Estimated by a model fitted to DFT

- wurtzite GaN (P63mc), Ag on Ga's site next to Ga on N's site: ML-DFT-HSE06 binding energy of the complex (neutral defects, positive means attraction) 4.15 eV
- anatase titanium(IV) oxide (I41/amd, tetragonal), Co–Li complex (Co_{i}–Li_{Ti}): ML-estimated DFT-HSE06 binding energy of the complex (n-type limit, E_F = E_c, positive means attraction) 0.7 eV
- ordered Hf0.5Zr0.5O2 (Pc, monoclinic), Na–S complex (Na_{i}–S_{O}), ordered alloy phase: surrogate DFT-HSE06 binding energy of the complex (n-type limit, E_F = E_c, positive means attraction) 0.38 eV
- 4H-carborundum, S–I complex (SC–IC): ML-DFT-HSE06 binding energy of the complex (I_{C}^{+} + S_{C}^{+} -> (I_{C}-S_{C})^{2+}, positive means attraction) -0.07 eV
- indium monophosphide, interstitial vanadium atom adjacent to a C-on-P substitution: ML-DFT-HSE06 binding energy of the complex (E_F = E_v + E_g/2, positive means attraction) 1.11 eV
- A-lanthanum sesquioxide, Be–C complex (Be_{i}–C_{O}): surrogate DFT-HSE06 binding energy of the complex (C_{O}^{2-} + Be_{i}^{0} -> (C_{O}-Be_{i})^{2-}, positive means attraction) 0.45 eV
- monoclinic hafnium(IV) oxide (P21/c, monoclinic), N–Sn complex (N_{i}–Sn_{Hf}): ML-estimated DFT-HSE06 binding energy of the complex (Sn_{Hf}^{0} + N_{i}^{2+} -> (Sn_{Hf}-N_{i})^{2+}, positive means attraction) 0.3 eV
- quartz (silicon(IV) oxide) (P3221, trigonal), Ge–Be complex (GeSi–BeSi): surrogate DFT-HSE06 binding energy of the complex (Be_{Si}^{0} + Ge_{Si}^{0} -> (Be_{Si}-Ge_{Si})^{0}, positive means attraction) 0.27 eV